A fitted model's guesses for materials that may not exist (not simulated directly)

With ML-r²SCAN+rVV10, we obtain for monolayer GaS on ZrC(100) a work of separation without relaxation of 0.50 J/m².

With ML-r²SCAN+rVV10, we obtain for ZrSiTe/single-layer MoS$_2$ a work of separation without relaxation of 0.29 J/m².

Calculations on Rh(110)/single-layer WSi$_2$N$_4$ with ML-r²SCAN+rVV10 yield a work of separation without relaxation of 0.83 J/m².

With ML-r²SCAN+rVV10, we obtain for Co(0001)/single-layer ZrSe$_2$ a work of separation without relaxation of 1.23 J/m².

Calculations on monolayer WSSe (S side down) on Ti2CCl2 with ML-r²SCAN+rVV10 yield a work of separation without relaxation of 0.29 J/m².

Calculations on Al(111)/single-layer SnSe$_2$ with ML-r²SCAN+rVV10 yield a work of separation without relaxation of 4.88 J/m².

Calculations on Fe(100)/single-layer MoSSe (S side down) with ML-r²SCAN+rVV10 yield a work of separation without relaxation of 1.83 J/m².

With ML-r²SCAN+rVV10, we obtain for Os(0001)/single-layer Bi$_2$Te$_3$ a work of separation without relaxation of 1.92 J/m².

Calculations on monolayer GeS on AuIn2(111) with ML-r²SCAN+rVV10 yield a work of separation without relaxation of 0.59 J/m².

With ML-r²SCAN+rVV10, we obtain for monolayer BiOCl on TaS2 a work of separation without relaxation of 0.23 J/m².

Calculations on In(101)/single-layer MoSSe (S side down) with ML-r²SCAN+rVV10 yield a work of separation without relaxation of 0.49 J/m².

Calculations on Pt(111)/single-layer WSe$_2$ with ML-r²SCAN+rVV10 yield a work of separation without relaxation of 0.94 J/m².

With ML-r²SCAN+rVV10, we obtain for NiSi$_2$(110)/single-layer SnS a work of separation without relaxation of 0.62 J/m².

With ML-r²SCAN+rVV10, we obtain for 1T-TaS$_2$/single-layer PtS$_2$ a work of separation without relaxation of 0.28 J/m².

With ML-r²SCAN+rVV10, we obtain for Hf(0001)/single-layer WSSe (Se side down) a work of separation without relaxation of 1.66 J/m².

With ML-r²SCAN+rVV10, we obtain for monolayer MoSe2 on PdTe2 a work of separation without relaxation of 0.29 J/m².